Output of a DFT surrogate:

crystal, symmetry, system, theory, remark, result
BaAuSi, P-6m2, (11-23) surface, ML-DFT-r2SCAN, -, γ_surf 0.72 J/m²
SrMgPt2Au, P-3m1, -, ML-DFT-r2SCAN, -, E_form -0.73 eV/atom
Cu2CdGeTe2S2, C2, "F on S's site, in the growth that favours it most", ML-r2SCAN with HSE06 band edges, further charges may be stable, energy of defect formation with the Fermi level at the gap centre 1.35 eV
Ba3Cu4Si2, Cmmm, "neutral Si vacancy, Si-rich", ML-DFT-r2SCAN, -, formation energy 2.02 eV
Sr3Si4As6, P21/m, -, ML-DFT-HSE06, -, estimated E_gap 1.02 eV
ZrMo2 on AlGaSb2(001), -, -, ML-DFT-r2SCAN, -, energy per unit interface area 0.38 J/m²
La, P63/mmc, silicon dissolved at low concentration, ML-DFT-r2SCAN, -, solution energy E_sol (elemental solute reference) -1.04 eV
MoSe2 (0001) [P63/mmc]/MgBr2 (0001) [P-3m1], -, -, ML-r2SCAN+rVV10, this method failed a lab check, ideal work of separation (W_sep) 0.24 J/m²
C15H17N3O2S, P-1, -, ML-r2SCAN+rVV10, -, electron effective mass 6.9 m_e
Ta0.7Ca0.3O1.25N0.53 deposited on 4H-SiC, -, -, ML-r2SCAN with hybrid band edges, a learned potential made the glass; this method failed a lab check, CBO (insulator minus the semiconductor) -0.23 eV
AgAlGe2O6, C2/c, N_{O}, ML-DD-RSH-CAM, further charges may be stable, (+1/0) CTL above the VBM 1.31 eV
C10H10N4NiS4, C2/c, -, ML-r2SCAN+rVV10, -, hole effective mass 6.4 m_e
Sr3B4O9, Cc, -, ML-DFT-HSE06, -, static dielectric constant ε0 8.0
a-HfTiSiOx (Hf:Ti:Si = 53:38:9), -, -, ML-r2SCAN+rVV10, a learned potential made the glass, ρ 6.81 g/cm³
Lu(OH)2Br, P21/m, "(3 0 -1) surface plane, from the bulk band edges", ML-DFT-r2SCAN, -, ionization potential (IP) 6.61 eV
Au2GeSnS4, Pmn21, As on S's site, ML-DD-RSH-CAM, further charges may be stable, (0/-1) CTL above the VBM 0.53 eV
PbWO4, P-421m, -, ML-DFT-r2SCAN, -, static dielectric constant ε0 31.9
Rb3AlSe3, C2/m, -, ML-DFT-HSE06, -, estimated E_gap 3.26 eV
Ca2Zn3SnO7, P-1, Li_{Zn}, ML-r2SCAN with HSE06 band edges, further charges may be stable, (0/-1) CTL above the VBM 1.02 eV
K3NaZnP14, P1, -, ML-DFT-r2SCAN, -, high-frequency dielectric constant ε∞ 5.07
MnF2 (100) [P42/mnm] covered by CoSi2 (110) [Fm-3m], -, -, ML-r2SCAN+rVV10 with HSE06 band edges, this method failed a lab check, barrier height ΦBn 2.65 eV
NdInP6Pb6O18, P21/c, -, ML-DFT-r2SCAN, -, electron effective mass 1.25 m_e
a-Y0.51Si0.36Ta0.13Ox, -, -, ML-DFT-r2SCAN, a learned potential made the glass, E_form -3.39 eV/atom
NdScO3 (100) [Pnma]/Sc2O3 (110) [Ia-3] junction, -, -, ML-r2SCAN+rVV10 with HSE06 band edges, 4f levels left out, Ev(film) - Ev(substrate) -0.01 eV